Neural-network predictions for possibly hypothetical materials:

Crystal  Space group  Case  Theory  Remark  Result
Zr-Co-Si amorphous alloy (44 at.% Co and 8 at.% Si, balance Zr)  -  -  ML-r2SCAN meta-GGA  a learned potential made the glass; the modulus is about 15% above a fully relaxed glass's  E-modulus 102 GPa
GdGeSi  Cmcm  -  ML-r2SCAN meta-GGA  -  shear modulus 51 GPa
RbCuZnS2  Cmme  (001) surface  ML-r2SCAN meta-GGA  -  ionization potential (IP) 2.7 eV
La8Gd4MoO21  P21/c  -  ML-r2SCAN meta-GGA  -  bulk modulus B 123 GPa
InSnF7  P21  -  ML-r2SCAN meta-GGA  -  static dielectric constant 7
Al0.4375Ga0.5625N/In0.3125Al0.6875N interface, pseudomorphic on ZnO(0001)  -  -  ML-HSE06 + SOC  this method failed a lab check  conduction band offset ΔEc (positive if lower in the first layer) -0.6 eV
AgZnPb4Se8  F-43m  -  ML-r2SCAN meta-GGA  without LO-TO splitting  highest optical phonon frequency at Γ 195 cm^-1
In0.75Ga0.25As0.4375P0.5625/Al0.6875Ga0.3125As0.3125Sb0.6875 interface, pseudomorphic on AlP0.25Sb0.75(001)  -  -  ML-HSE06 + SOC  this method failed a lab check  valence band offset ΔEv (positive if lower in the second layer) -0.3 eV
cesium  R-3m  isolated Nb solute atom  ML-r²SCAN+rVV10  -  heat of solution ΔH_sol from the pure element 2.2 eV
amorphous Sn54Si46 oxide  -  -  ML-r2SCAN meta-GGA  a learned potential made the glass  total dielectric constant (electronic + ionic) 9
amorphous SiO2/HfO2 with an oxide layer of 50% V and 50% Y  -  -  ML-r2SCAN meta-GGA  a learned potential made the glass; this method failed a lab check; the HfO2 is largely crystalline  gate threshold voltage shift -0.24 V
In0.5625Al0.4375As/In0.375Al0.625As0.6875P0.3125 interface, pseudomorphic on InP(110)  -  -  ML-HSE06 + SOC  this method failed a lab check  valence band offset ΔEv (positive if lower in the second layer) 0.1 eV